# ML estimates for known or invented materials (not simulated directly)

According to an ML model of the study of adsorption in HSE06 (starting from r2SCAN's structures), the (001) surface plane of ZnGa2 (Pnma, #62) has a HSE06 adsorption energy of CO of -0.14 eV. According to ML-DFT (r2SCAN), the (0001) surface plane of InSb4Te7 (P-3m1, #164) has a *H2O adsorption energy ΔE from r2SCAN of -0.15 eV. According to an ML model of the study of adsorption in HSE06+D4 (starting from r2SCAN's structures), the (11-20) surface of YAlTe3 (R3m) has a HSE06-D4 Ead of H of 0.35 eV. At the ML-RPBE level, the (0001) surface plane of WO2 (P63/mmc, #194) shows a DFT (RPBE) adsorption energy for H* of 1.69 eV. At the ML model of the study of adsorption in HSE06+D4 (starting from r2SCAN's structures) level, the (11-20) surface plane of NaNiAsO4 (R-3, #148) shows a ΔE_ads(OH) at the HSE06-D4 level of 0.76 eV. According to an ML model of the study of adsorption in HSE06+D4 (starting from r2SCAN's structures), the (001) surface of HfZr4TiSn4 (P4/m) has a ΔE_ads(OH) at the HSE06-D4 level of -2.37 eV. At the ML-BEEF-vdW, on RPBE's structures level, the (10-10) surface plane of Ru5Si3 (P63/mcm, #193) shows a H adsorption energy (BEEF-vdW) of -0.47 eV. At the ML-RPBE level, the (10-14) surface plane of Hf2SiTe2 (R-3m, #166) shows a RPBE Ead(CO) of -0.62 eV. According to ML-RPBE, the (10-10) surface plane of Sc5Ge3Be (P63/mcm, #193) has a RPBE Ead(CO) of -1.81 eV. At the ML-RPBE level, the (011) surface of Ru2ZnSb (P21) shows a DFT (RPBE) adsorption energy for N* of 0.12 eV. According to an ML model of the study of adsorption in HSE06+D4 (starting from r2SCAN's structures), the (001) surface of Ta4Nb18Zn3SeS25 (I4/m) has a ΔE_ads(OH) at the HSE06-D4 level of -0.72 eV. At the ML-RPBE level, the (100) surface of NaY3Se4 (Pm-3m) shows a RPBE Ead(COOH) of -0.85 eV. At the ML-DFT (r2SCAN) level, the (0001) surface plane of La6Cu4Ni6Pd11 (P-3m1, #164) shows a DFT-r2SCAN adsorption energy of atomic sulfur of -2.36 eV. According to an ML model of the study of adsorption in HSE06 (starting from r2SCAN's structures), the (311) surface plane of MgZnGa3 (Cmcm, #63) has a HSE06 adsorption energy of CO of -0.35 eV. According to ML-BEEF-vdW, on RPBE's structures, the (114) surface plane of YMgIn2 (P4/mmm, #123) has a ΔE_CH3* (BEEF-vdW) of 0.52 eV. At the ML model of the study of adsorption in HSE06+D4 (starting from r2SCAN's structures) level, the (111) surface plane of face-centered cubic Zn shows a HSE06-D4 Ead of H of 0.46 eV.